# Output of a DFT surrogate for materials that may not exist (not simulated directly)

With ML-r2SCAN+rVV10, we obtain for C8H20ClCrNO3 (space group C2) a predicted least direct gap of 3.20 eV.
Calculations on Cs2RbK6P3 (space group Pmmn) with ML-LAK yield a predicted least direct gap of 1.12 eV.
Calculations on La6Ti2Ga11Cu3O31 (space group C2) with ML-r²SCAN yield a predicted least direct gap of 1.65 eV.
Calculations on Cu3Zn(OH)6Br2 (space group Pmm2) with ML-r²SCAN yield a predicted least direct gap of 1.27 eV.
With ML-r²SCAN, we obtain for NdOBr (neodymium oxide bromide) (space group P4/nmm) (remark: 4f levels left out) a predicted least direct gap of 4.92 eV.
Calculations on SmZrO2N (space group Pmn2_1) with ML-HSE (remark: 4f levels left out) yield a predicted least direct gap of 3.75 eV.
With ML-r²SCAN, we obtain for Co3ZrO4 (space group C2/m) a predicted least direct gap of 0.59 eV.
Calculations on TlCuO (space group I4/mmm) with ML-r2SCANh yield a predicted least direct gap of 1.70 eV.
Calculations on Be3Hf2O7 (space group P-42_1m) with ML-r²SCAN yield a predicted least direct gap of 4.80 eV.
With ML-HSE, we obtain for Ba2SeF2 (space group P-3m1) a predicted least direct gap of 4.05 eV.
Calculations on Ba2PoF2 (space group I4/mmm) with ML-r2SCAN+rVV10 yield a predicted least direct gap of 2.49 eV.
With ML-r2SCAN+rVV10, we obtain for FrRbAg2Po2 (space group P-3m1) a predicted least direct gap of 0.23 eV.
With ML-r²SCAN, we obtain for Nd3CuGaS7 (space group P6_3) (remark: 4f levels left out) a predicted least direct gap of 0.48 eV.
With ML-r²SCAN, we obtain for FeGe2SeSO2 (space group R3) a predicted least direct gap of 1.05 eV.
With ML-r2SCAN+rVV10, we obtain for Cr12H8AgN3O3S (space group P3) a predicted least direct gap of 0.59 eV.
Calculations on B4H12N6O3 (space group Pnma) with ML-r2SCAN+rVV10 yield a predicted least direct gap of 5.41 eV.
Calculations on ordered Zn0.75Cd0.25S (space group Pmn2_1) with ML-HSE yield a predicted least direct gap of 3.02 eV.
With ML-HSE, we obtain for Cs3CaMnNiF9 (space group P2_1/m) a predicted least direct gap of 4.83 eV.
With ML-HSE, we obtain for VSbO3 (space group Pnma) a predicted least direct gap of 2.07 eV.
With ML-HSE, we obtain for NaMg2AuS4 (space group I-42m) a predicted least direct gap of 1.79 eV.
Calculations on Zr2CO2 (space group P-3m1) with ML-HSE yield a predicted least direct gap of 2.08 eV.
Calculations on ordered Cs2Te0.25Se0.75 (space group Pm) with ML-HSE yield a predicted least direct gap of 2.60 eV.
Calculations on Ca3Ga2Si4O14 (space group C2) with ML-r²SCAN yield a predicted least direct gap of 5.16 eV.
Calculations on Li7Y2NbAl2O12 (space group Cmc2_1) with ML-r²SCAN yield a predicted least direct gap of 4.17 eV.
With ML-HSE, we obtain for SrSe4Br6 (space group P-1) a predicted least direct gap of 2.41 eV.
With ML-r²SCAN, we obtain for Y2BiRhS6 (space group Ibca) a predicted least direct gap of 1.06 eV.
With ML-r²SCAN, we obtain for ZnBeS2 (space group P4_12_12) a predicted least direct gap of 3.70 eV.
Calculations on C14H16Cl2HfS2 (space group Pmm2) with ML-r2SCAN+rVV10 yield a predicted least direct gap of 2.83 eV.
Calculations on C12H9ClN2O4S (space group Cc) with ML-r2SCAN+rVV10 yield a predicted least direct gap of 2.48 eV.
With ML-HSE, we obtain for GaCrGeO6 (space group P4_2nm) a predicted least direct gap of 1.43 eV.
With ML-HSE, we obtain for AgMgAsO4 (space group I-4) a predicted least direct gap of 3.78 eV.
Calculations on RbNa3Mn4V2Se8 (space group C2) with ML-HSE yield a predicted least direct gap of 2.29 eV.